the Ge/In$_{0.1875}$Ga$_{0.8125}$As$_{0.6875}$Sb$_{0.3125}$ heterojunction, strained to ZnSe (001) was studied in ML-HSE06 with spin–orbit coupling (remark: this method failed a lab check), where its band offset VBM(Ge) − VBM(In$_{0.1875}$Ga$_{0.8125}$As$_{0.6875}$Sb$_{0.3125}$) equals 0.05 eV.
Within ML-HSE06 with spin–orbit coupling, the InGaAs (56.25% In)/GaAsSb (12.5% Sb) heterojunction, strained to GaAs (001) (remark: this method failed a lab check) is found to have a band offset VBM(In$_{0.5625}$Ga$_{0.4375}$As) − VBM(GaAs$_{0.875}$Sb$_{0.125}$) of -0.01 eV.
Within ML-HSE06 with spin–orbit coupling, the InGaP (43.75% In)/In$_{0.3125}$Al$_{0.6875}$As$_{0.875}$P$_{0.125}$ heterojunction, strained to GaAs$_{0.375}$Sb$_{0.625}$ (001) (remark: this method failed a lab check) is found to have a band offset VBM(In$_{0.4375}$Ga$_{0.5625}$P) − VBM(In$_{0.3125}$Al$_{0.6875}$As$_{0.875}$P$_{0.125}$) of 0.09 eV.
the Si/Si$_{0.21875}$Ge$_{0.6875}$Sn$_{0.09375}$ heterojunction, strained to Si (001) was studied in ML-HSE06 with spin–orbit coupling (remark: this method failed a lab check), where its band offset VBM(Si) − VBM(Si$_{0.21875}$Ge$_{0.6875}$Sn$_{0.09375}$) equals -1.04 eV.
Within ML-HSE06 with spin–orbit coupling, In0.9375Ga0.0625As/In0.8125Al0.1875As0.875Sb0.125 on ZnTe(001) (remark: this method failed a lab check) is found to have a band offset VBM(In$_{0.9375}$Ga$_{0.0625}$As) − VBM(In$_{0.8125}$Al$_{0.1875}$As$_{0.875}$Sb$_{0.125}$) of -0.04 eV.
Within ML-HSE06 with spin–orbit coupling, the In$_{0.625}$Al$_{0.1875}$Ga$_{0.1875}$As/InAlP (75% In) heterojunction, strained to InP (001) (remark: this method failed a lab check) is found to have a band offset VBM(In$_{0.625}$Al$_{0.1875}$Ga$_{0.1875}$As) − VBM(In$_{0.75}$Al$_{0.25}$P) of 0.42 eV.
GaAs/Al0.75Ga0.25As on InAs(001) was studied in ML-HSE06 with spin–orbit coupling (remark: this method failed a lab check), where its band offset VBM(GaAs) − VBM(Al$_{0.75}$Ga$_{0.25}$As) equals 0.40 eV.
Si0.71875Ge0.28125/Hg0.0625Mg0.9375S0.625Se0.375 on GaAs(110) was studied in ML-HSE06 with spin–orbit coupling (remark: this method failed a lab check), where its band offset VBM(Si$_{0.71875}$Ge$_{0.28125}$) − VBM(Hg$_{0.0625}$Mg$_{0.9375}$S$_{0.625}$Se$_{0.375}$) equals 2.01 eV.
Within ML-HSE06 with spin–orbit coupling, Al0.1875Ga0.8125As0.125Sb0.875/In0.5625Al0.4375As0.5P0.1875Sb0.3125 on Zn0.75Cd0.25Te(001) (remark: this method failed a lab check) is found to have a band offset VBM(Al$_{0.1875}$Ga$_{0.8125}$As$_{0.125}$Sb$_{0.875}$) − VBM(In$_{0.5625}$Al$_{0.4375}$As$_{0.5}$P$_{0.1875}$Sb$_{0.3125}$) of 0.41 eV.
Within ML-HSE06 with spin–orbit coupling, In0.1875Ga0.8125As0.6875Sb0.3125/In0.375Al0.625As0.8125P0.1875 on InP(001) (remark: this method failed a lab check) is found to have a band offset VBM(In$_{0.1875}$Ga$_{0.8125}$As$_{0.6875}$Sb$_{0.3125}$) − VBM(In$_{0.375}$Al$_{0.625}$As$_{0.8125}$P$_{0.1875}$) of 0.64 eV.
GaAs0.625P0.375/GaAs0.5P0.5 on GaP(001) was studied in ML-HSE06 with spin–orbit coupling (remark: this method failed a lab check), where its band offset VBM(GaAs$_{0.625}$P$_{0.375}$) − VBM(GaAs$_{0.5}$P$_{0.5}$) equals 0.09 eV.
Within ML-HSE06 with spin–orbit coupling, the InAsSb (12.5% Sb)/InGaP (93.75% In) heterojunction, strained to GaAs$_{0.4375}$Sb$_{0.5625}$ (001) (remark: this method failed a lab check) is found to have a band offset VBM(InAs$_{0.875}$Sb$_{0.125}$) − VBM(In$_{0.9375}$Ga$_{0.0625}$P) of 0.71 eV.
Within ML-HSE06 with spin–orbit coupling, the SiGe (21.875% Ge)/SiGe (50% Ge) heterojunction, strained to Si$_{0.125}$Ge$_{0.875}$ (001) (remark: this method failed a lab check) is found to have a band offset VBM(Si$_{0.78125}$Ge$_{0.21875}$) − VBM(Si$_{0.5}$Ge$_{0.5}$) of -0.13 eV.
the In$_{0.6875}$Al$_{0.3125}$As$_{0.0625}$Sb$_{0.9375}$/In$_{0.8125}$Ga$_{0.1875}$As$_{0.5}$Sb$_{0.5}$ heterojunction, strained to GaSb (001) was studied in ML-HSE06 with spin–orbit coupling (remark: this method failed a lab check), where its band offset VBM(In$_{0.6875}$Al$_{0.3125}$As$_{0.0625}$Sb$_{0.9375}$) − VBM(In$_{0.8125}$Ga$_{0.1875}$As$_{0.5}$Sb$_{0.5}$) equals 0.22 eV.
the In$_{0.75}$Ga$_{0.25}$As$_{0.5}$P$_{0.5}$/Zn$_{0.3125}$Cd$_{0.625}$Mg$_{0.0625}$S heterojunction, strained to GaAs (110) was studied in ML-HSE06 with spin–orbit coupling (remark: this method failed a lab check), where its band offset VBM(In$_{0.75}$Ga$_{0.25}$As$_{0.5}$P$_{0.5}$) − VBM(Zn$_{0.3125}$Cd$_{0.625}$Mg$_{0.0625}$S) equals 1.49 eV.
the InGaAs (87.5% In)/Al$_{0.25}$Ga$_{0.75}$As$_{0.875}$P$_{0.125}$ heterojunction, strained to GaSb (001) was studied in ML-HSE06 with spin–orbit coupling (remark: this method failed a lab check), where its band offset VBM(In$_{0.875}$Ga$_{0.125}$As) − VBM(Al$_{0.25}$Ga$_{0.75}$As$_{0.875}$P$_{0.125}$) equals -0.16 eV.
Within ML-HSE06 with spin–orbit coupling, the InAsP (75% P)/AlGaAs (87.5% Al) heterojunction, strained to InP (001) (remark: this method failed a lab check) is found to have a band offset VBM(InAs$_{0.25}$P$_{0.75}$) − VBM(Al$_{0.875}$Ga$_{0.125}$As) of 0.03 eV.
Within ML-HSE06 with spin–orbit coupling, the In$_{0.25}$Al$_{0.625}$Ga$_{0.125}$As$_{0.0625}$Sb$_{0.9375}$/Al$_{0.75}$Ga$_{0.25}$As$_{0.5}$Sb$_{0.5}$ heterojunction, strained to In$_{0.25}$Al$_{0.75}$Sb (001) (remark: this method failed a lab check) is found to have a band offset VBM(In$_{0.25}$Al$_{0.625}$Ga$_{0.125}$As$_{0.0625}$Sb$_{0.9375}$) − VBM(Al$_{0.75}$Ga$_{0.25}$As$_{0.5}$Sb$_{0.5}$) of 0.05 eV.
the SiGe (96.875% Ge)/Ge heterojunction, strained to GaAs (001) was studied in ML-HSE06 with spin–orbit coupling (remark: this method failed a lab check), where its band offset VBM(Si$_{0.03125}$Ge$_{0.96875}$) − VBM(Ge) equals -0.03 eV.
the In$_{0.9375}$Al$_{0.0625}$As$_{0.875}$Sb$_{0.125}$/AlGaSb (25% Al) heterojunction, strained to GaSb (001) was studied in ML-HSE06 with spin–orbit coupling (remark: this method failed a lab check), where its band offset VBM(In$_{0.9375}$Al$_{0.0625}$As$_{0.875}$Sb$_{0.125}$) − VBM(Al$_{0.25}$Ga$_{0.75}$Sb) equals -0.38 eV.
Within ML-HSE06 with spin–orbit coupling, the SiGe (12.5% Ge)/In$_{0.3125}$Ga$_{0.6875}$As$_{0.5}$Sb$_{0.5}$ heterojunction, strained to Ge (001) (remark: this method failed a lab check) is found to have a band offset VBM(Si$_{0.875}$Ge$_{0.125}$) − VBM(In$_{0.3125}$Ga$_{0.6875}$As$_{0.5}$Sb$_{0.5}$) of -0.70 eV.
Within ML-HSE06 with spin–orbit coupling, the AlAsP (12.5% P)/InAlAs (56.25% In) heterojunction, strained to GaAs (001) (remark: this method failed a lab check) is found to have a band offset VBM(AlAs$_{0.875}$P$_{0.125}$) − VBM(In$_{0.5625}$Al$_{0.4375}$As) of -0.56 eV.
Within ML-HSE06 with spin–orbit coupling, the InAlP (68.75% In)/AlAsP (31.25% P) heterojunction, strained to Ge (110) (remark: this method failed a lab check) is found to have a band offset VBM(In$_{0.6875}$Al$_{0.3125}$P) − VBM(AlAs$_{0.6875}$P$_{0.3125}$) of 0.14 eV.
Within ML-HSE06 with spin–orbit coupling, the InGaAs (68.75% In)/In$_{0.875}$Ga$_{0.125}$As$_{0.3125}$P$_{0.6875}$ heterojunction, strained to InP (001) (remark: this method failed a lab check) is found to have a band offset VBM(In$_{0.6875}$Ga$_{0.3125}$As) − VBM(In$_{0.875}$Ga$_{0.125}$As$_{0.3125}$P$_{0.6875}$) of 0.31 eV.
the GaSb/In$_{0.4375}$Al$_{0.3125}$Ga$_{0.25}$As$_{0.875}$Sb$_{0.125}$ heterojunction, strained to AlAs$_{0.125}$Sb$_{0.875}$ (110) was studied in ML-HSE06 with spin–orbit coupling (remark: this method failed a lab check), where its band offset VBM(GaSb) − VBM(In$_{0.4375}$Al$_{0.3125}$Ga$_{0.25}$As$_{0.875}$Sb$_{0.125}$) equals 0.53 eV.
Within ML-HSE06 with spin–orbit coupling, In0.375Ga0.625As/Al0.875Ga0.125As0.1875Sb0.8125 on GaSb(001) (remark: this method failed a lab check) is found to have a band offset VBM(In$_{0.375}$Ga$_{0.625}$As) − VBM(Al$_{0.875}$Ga$_{0.125}$As$_{0.1875}$Sb$_{0.8125}$) of 0.08 eV.
the In$_{0.8125}$Al$_{0.1875}$As$_{0.625}$P$_{0.375}$/In$_{0.375}$Al$_{0.4375}$Ga$_{0.1875}$As heterojunction, strained to ZnSe$_{0.9375}$Te$_{0.0625}$ (110) was studied in ML-HSE06 with spin–orbit coupling (remark: this method failed a lab check), where its band offset VBM(In$_{0.8125}$Al$_{0.1875}$As$_{0.625}$P$_{0.375}$) − VBM(In$_{0.375}$Al$_{0.4375}$Ga$_{0.1875}$As) equals 0.07 eV.
the InAs/AlGaSb (25% Al) heterojunction, strained to AlSb (001) was studied in ML-HSE06 with spin–orbit coupling (remark: this method failed a lab check), where its band offset VBM(InAs) − VBM(Al$_{0.25}$Ga$_{0.75}$Sb) equals -0.42 eV.
Within ML-HSE06 with spin–orbit coupling, the InGaAs (6.25% In)/Al$_{0.5625}$Ga$_{0.4375}$As$_{0.375}$Sb$_{0.625}$ heterojunction, strained to In$_{0.75}$Ga$_{0.25}$As (001) (remark: this method failed a lab check) is found to have a band offset VBM(In$_{0.0625}$Ga$_{0.9375}$As) − VBM(Al$_{0.5625}$Ga$_{0.4375}$As$_{0.375}$Sb$_{0.625}$) of 0.03 eV.
Within ML-HSE06 with spin–orbit coupling, Al0.0625Ga0.9375As0.4375Sb0.5625/AlAs0.4375Sb0.5625 on InP(001) (remark: this method failed a lab check) is found to have a band offset VBM(Al$_{0.0625}$Ga$_{0.9375}$As$_{0.4375}$Sb$_{0.5625}$) − VBM(AlAs$_{0.4375}$Sb$_{0.5625}$) of 0.42 eV.
Within ML-HSE06 with spin–orbit coupling, the Si/GaPSb (43.75% Sb) heterojunction, strained to Si$_{0.5}$Ge$_{0.5}$ (001) (remark: this method failed a lab check) is found to have a band offset VBM(Si) − VBM(GaP$_{0.5625}$Sb$_{0.4375}$) of -0.60 eV.
Within ML-HSE06 with spin–orbit coupling, the ZnSSe (87.5% Se)/GaAlAs (25% Ga) heterojunction, strained to InP (110) (remark: this method failed a lab check) is found to have a band offset VBM(ZnS$_{0.125}$Se$_{0.875}$) − VBM(Ga$_{0.25}$Al$_{0.75}$As) of -0.63 eV.